Sn16H24Mn2N2O10 (P-1) by ML-HSE06 => estimated E_gap 1.49 eV
Be2CON2 (Pmc21) by ML-r²SCAN, quasi-harmonic to first order => average linear CTE at 300 K (r2SCAN) 4.6 ppm/°C
Hf-Zn-Al compound Hf2Zn4Al (R-3m) by ML-r2SCAN => ω_p 3.87 eV
TlBC3F5 (P21/c) by ML-HSE06 => estimated E_gap 4.90 eV
Cd (0001)–SrF2 (111) interface by ML-r²SCAN+rVV10 with HSE06 band edges => n-type barrier height 3.25 eV
Sc2Te2Se (R-3m), Se antisite on the Sc site (Se_{Sc}) by ML-r²SCAN+rVV10 with HSE06 band edges (remark: further charges may be stable) => acceptor level (0/-) above E_v 0.34 eV
(2 2 -1) ZnGaAsS surface (Cc), from the bulk band edges by ML-HSE06 => IP 5.72 eV
MnV3Fe2SbO12 (P21/c) by ML-r²SCAN+U => hole effective mass m_p* 15.4 m_0
Si (111)–Co2Si interface, with interfacial Mg by ML-r²SCAN with HSE06 band edges (remark: this method failed a lab check) => n-type barrier height 0.45 eV
Rh impurity in Cu at T = 650 K by ML-r2SCAN => segregation free energy at grain boundaries (ΔF_seg) -0.13 eV
Ba3In2O6 (001)/Si2CN4 (100) junction by ML-r²SCAN+rVV10 (remark: this method failed a lab check) => interfacial work of separation 1.42 J/m2
molybdenum carbide Mo8C7 (P-3m1) by ML-r2SCAN => G 201 GPa
Sc-Ti-V compound ScTi2V3 (R-3), (10-11) facet by ML-RPBE => OOH adsorption energy (RPBE) 1.60 eV
bcc Nb, dilute-limit Cu incorporation by ML-r2SCAN => enthalpy of dissolution of the solute from its elemental form 0.46 eV
InAsP (P content 81.25%)/AlP heterojunction on a (001) GaAs substrate by ML-HSE06 + SOC (remark: this method failed a lab check) => hole barrier from InAs0.1875P0.8125 into AlP 0.73 eV
francium magnesium indium fluoride FrMgInF6 (Imma) by ML-r2SCAN => hole effective mass m_p* 7.3 m_0
TiMo on amorphous Al2O3 by ML-r2SCAN (remark: a learned potential made the glass) => W_sep (unrelaxed) 3.31 J/m2
Al7GaFe8Co8O32 (P21), temperature: 300 K by ML-r²SCAN+U => isotope-pure lattice thermal conductivity (LTC) 12.0 W/(m K)
hafnium phosphide Hf3P4 (Immm) by ML-r²SCAN, from the Fermi surface => ⟨ω_p⟩ 2.83 eV
Y3ONSe2 (C2/m) by ML-HSE06 => estimated E_gap 2.93 eV
radium copper tin sulfide RaCu2Sn3S5 (Cmc21) by ML-r²SCAN and r²SCAN+rVV10 => optical permittivity ε_opt 9.9
(1 1 0) Sr6Sb2O11 surface (P1), from the bulk band edges by ML-r2SCAN => IP 4.25 eV
RbBa2NaB10O18 (R-3c) by ML-r2SCAN => estimated E_gap 5.55 eV
Ca-Cu-Ga compound Ca5Cu2Ga5 (C2/m) by ML-r2SCAN => ω_p 3.72 eV
K3Na4AgPt4F24 (P-1), K self-interstitial (K_{i}) by ML-DD-RSH-CAM (remark: further charges may be stable) => acceptor level (0/-) above E_v 5.89 eV
Cs4ICl3 (Cmmm) by ML-r²SCAN+rVV10 => estimated E_gap 4.72 eV
magnesium zinc sulfide MgZn2S3 (Cc), S antisite on the Mg site (S_{Mg}) by ML-DD-RSH-CAM (remark: further charges may be stable) => donor level (+/0) above E_v 1.35 eV
amorphous Si69B24Ca7 oxide by ML-r²SCAN+rVV10 (remark: a learned potential made the glass) => formation energy relative to the pure elements -2.90 eV per atom
PbI2 monolayer/CuZn (110) by ML-r²SCAN+rVV10 with HSE06 band edges (remark: this method failed a lab check) => n-type barrier height 0.25 eV
Cr (Im-3m), dilute-limit Ag incorporation by ML-r2SCAN => enthalpy of dissolution of the solute from its elemental form 1.91 eV
(0 1 0) NaAl2Cu3BiAs2 surface (Amm2) by ML-r2SCAN => surface energy γ 0.50 J/m2
lithium scandium osmium oxide Li3Sc9Os2O10 (P-62m) by ML-r2SCAN => bulk elastic modulus 153 GPa